Machine-learning estimates, not calculations

Ni(111) coating on corundum-structured In2O3(0001) by estimated r2SCAN+rVV10 (remark: this method failed a lab check: a work of adhesion's change between two substrates) → work of separation 1.6 J/m²
Hf2S(0001) (P6_3/mmc)/AgAlSe2(101) (I-42d) by estimated r2SCAN+rVV10 (remark: this method failed a lab check: work of separation) → work of separation 2.5 J/m²
W(110) coating on RuO2(100) by estimated r2SCAN+rVV10 (remark: this method has passed no lab check, and failed one on pairs that react) → work of separation 4.4 J/m²
P63/mmc PtSb(10-10) on Fm-3m Co(100) by estimated r2SCAN+rVV10 → work of separation 2.4 J/m²
Bi2Se3(0001) (R-3m)/HfS3(001) (P2_1/m) by estimated r2SCAN+rVV10 → work of separation 0.3 J/m²
PdTe(10-10) (P6_3/mmc)/SiC(100) (F-43m) by estimated r2SCAN+rVV10 (remark: this method failed a lab check: work of separation) → work of separation 3 J/m²
ZrTe5(010) (Cmcm)/Nb2C(100) (Pnma) by estimated r2SCAN+rVV10 → work of separation 2 J/m²
Pt(111) coating on B-ended NbB2(0001) by estimated r2SCAN+rVV10 (remark: this method has passed no lab check, and failed one on pairs that react) → work of separation 4 J/m²
Cmcm TiSi2(001) on P6/mmm LaCu2(10-11) by estimated r2SCAN+rVV10 → work of separation 2.7 J/m²
HfB12(100) (Fm-3m)/Mo(100) (Im-3m) by estimated r2SCAN+rVV10 → work of separation 5.9 J/m²
P63/mmc Pr(0001) on Pm-3m RuAl(111) by estimated r2SCAN+rVV10 → work of separation 4.1 J/m²
MnBi(10-10) (P6_3/mmc)/Zr(10-11) (P6_3/mmc) by estimated r2SCAN+rVV10 → work of separation 2.4 J/m²